Estimates, from a fitted model

For each compound: ML-estimated Debye temperature θ_D [kelvin]; ML-estimated T_m [K]; ML-estimated shear modulus [GPa]; ML-estimated enthalpy of formation [eV per atom]; ML-estimated volume per atom [Å³ per atom]
Mo5GeB2: 484 2367 139 -0.36 12.71
LaPt3.07Ge0.93: 229 1711 51 -0.96 18.84
Pd0.26Rh0.74: 441 1944 117 0.00 13.99
Nb6Mg2NdRbO19: 459 1717 62 -2.99 13.10
Pd7Mg4P6: 273 1302 43.8 -0.66 15.16
LiAg3(ReO3)2: 277 1300 41.2 -1.20 12.34
Ag2SrO2: 238 1430 26.5 -1.33 16.56
ordered GeTe0.25S0.75: 231 836 17.7 -0.28 23.0
Cs3N: 86.5 571 3.83 -0.11 43.8
hexagonal MgFe (P6/mmm): 397 1222 39.2 0.05 16.19
GaRu3: 348 1778 79 -0.10 13.90
ZnSb3: 213 733 25.8 -0.07 28.7
MoCoRuRh: 475 1854 140 -0.09 13.32
Mn8Si: 468 1556 81 -0.16 12.26
Cr12Sc: 561 1873 96 0.05 12.70
YbAg2Si1.6Ge0.4: 259 1331 41.1 -0.36 18.53
Cu0.96Ge0.04: 344 1227 49.7 -0.01 11.81
BaMn2Sn2: 228 1298 27.8 -0.37 26.4
monoclinic Rb3SbO4 (P2/c): 230 1240 15.7 -1.80 20.1
Co3RbCl7: 189 786 9.4 -1.29 23.9
ordered SrCu2Sb0.5As2.5: 251 1153 30.8 -0.49 20.6
Ce2.9Y0.1Cu4Sn4: 262 1440 42.5 -0.55 21.9
Ti3Al0.55Ga0.45: 465 1747 59 -0.30 16.69
PtCdCaF8: 252 944 18.4 -2.45 14.01